orthorhombic Co$_{2}$GeS$_{4}$ (Pnma, no. 62), Co$_\text{Ge}$ | ML-r2SCAN with HSE06 band edges (remark: further charges may be stable) | (0/-) thermodynamic transition level above the valence band edge: 0.9 eV
tetragonal ThOSe (P4/nmm, no. 129), Ho$_\text{Th}$ | ML-DD-RSH-CAM (remark: further charges may be stable; 4f levels left out) | (0/-) thermodynamic transition level above the valence band edge: 0.0 eV
orthorhombic MgSeO$_{4}$ (Cmcm, no. 63), H$_\text{i}$ | ML-HSE06 hybrid DFT (remark: further charges may be stable) | (0/-) thermodynamic transition level above the valence band edge: 3.4 eV
trigonal Ge$_{3}$TeSe$_{2}$ (P3m1, no. 156), Ga$_\text{Ge}$ | ML-r2SCAN+rVV10 with HSE06 band edges (remark: further charges may be stable) | (0/-) thermodynamic transition level above the valence band edge: 0.1 eV
trigonal SInFe$_{3}$O$_{8}$ (P3m1, no. 156), Va$_\text{Fe}$ | ML-HSE06 hybrid DFT (remark: further charges may be stable) | (0/-) thermodynamic transition level above the valence band edge: 0.9 eV
rhombohedral CuGeAsS (R3m, no. 160), Al$_\text{Ge}$ | ML-HSE06 hybrid DFT (remark: further charges may be stable) | (0/-) thermodynamic transition level above the valence band edge: 0.1 eV
rhombohedral RbZn$_{2}$(BO$_{3}$)Br$_{2}$ (R32, no. 155), Va$_\text{Br}$ | ML-r2SCAN with HSE06 band edges (remark: further charges may be stable) | (0/-) thermodynamic transition level above the valence band edge: 4.3 eV
Be2SnGeAs4 (I-4), C on As's site | ML-HSE06 hybrid DFT (remark: further charges may be stable) | (0/-) thermodynamic transition level above the valence band edge: 0.0 eV
chalcopyrite CuBS$_{2}$, Se$_\text{S}$ | ML-r2SCAN+rVV10 with HSE06 band edges (remark: further charges may be stable) | (0/-) thermodynamic transition level above the valence band edge: 2.6 eV
orthorhombic Mg$_{3}$MoP$_{4}$ (Pmn2$_{1}$, no. 31), Li$_\text{Mg}$ | ML-r2SCAN with HSE06 band edges (remark: further charges may be stable) | (0/-) thermodynamic transition level above the valence band edge: 0.3 eV
orthorhombic La$_{2}$MgZnTe$_{5}$ (Cmc2$_{1}$, no. 36), Li$_\text{Zn}$ | ML-r2SCAN+rVV10 with HSE06 band edges (remark: further charges may be stable) | (0/-) thermodynamic transition level above the valence band edge: 0.0 eV
tetragonal K$_{3}$Ba$_{2}$F$_{7}$ (I4/mmm, no. 139), Sc$_\text{F}$ | ML-HSE06 hybrid DFT (remark: further charges may be stable) | (0/-) thermodynamic transition level above the valence band edge: 6.6 eV